Task: estimate the ML-r²SCAN with HSE06 band edges result for a substitutional Zn impurity at the O site (Zn_O) in cubic Sn2Na2O3 (No. 199) (in the growth that favours it most) (remark: further charges may be stable).
Answer: defect formation energy E^f for a mid-gap Fermi level 2.67 eV

Task: estimate the ML-r²SCAN with HSE06 band edges result for a substitutional Ni impurity at the Mg site (Ni_Mg) in orthorhombic MgCaGe (No. 62) (in the growth that favours it most) (remark: further charges may be stable).
Answer: defect formation energy E^f for a mid-gap Fermi level 1.15 eV

Task: estimate the ML-r²SCAN with HSE06 band edges result for a Sn vacancy defect (Vac_Sn) in trigonal SnScS3 (No. 151) (in the growth that favours it most) (remark: further charges may be stable).
Answer: defect formation energy E^f for a mid-gap Fermi level 1.15 eV

Task: estimate the ML-r²SCAN with HSE06 band edges result for a substitutional C impurity at the O site (C_O) in trigonal PuRhAcO6 (No. 149) (in the growth that favours it most) (remark: further charges may be stable).
Answer: defect formation energy E^f for a mid-gap Fermi level 6.69 eV

Q: What does ML-r²SCAN with HSE06 band edges give for a substitutional Li impurity at the Mg site (Li_Mg) in monoclinic TaMg2N3 (No. 12) (in the growth that favours it most) (remark: further charges may be stable)?
A: The defect formation energy E^f for a mid-gap Fermi level is 0.77 eV.

Task: estimate the ML-r²SCAN with HSE06 band edges result for a Sc antisite on the Ca site (Sc_Ca) in orthorhombic Sc2CaS4 (No. 62) (in the growth that favours it most) (remark: further charges may be stable).
Answer: defect formation energy E^f for a mid-gap Fermi level -0.02 eV

Task: estimate the ML-r²SCAN+rVV10 with HSE06 band edges result for a substitutional O impurity at the S site (O_S) in tetragonal Ga2TeS4 (No. 87) (in the growth that favours it most) (remark: further charges may be stable).
Answer: defect formation energy E^f for a mid-gap Fermi level 1.05 eV

Task: estimate the ML-r²SCAN with HSE06 band edges result for an Al-on-Bi antisite in bismuth indium aluminum sulfide BiInAl2S6 (P21/m) (Δμ at the growth limit of lowest defect ΔH_f) (remark: further charges may be stable).
Answer: defect formation energy E^f for a mid-gap Fermi level 0.95 eV